# Output of a DFT surrogate for possibly hypothetical materials (not simulated directly)

crystal  symmetry  method  formation energy [eV per atom]
monoclinic SrLa5P2Pd4Au5  #11  ML-r²SCAN  -1.04
monoclinic RbInMnWO6  #4  ML-r²SCAN  -2.10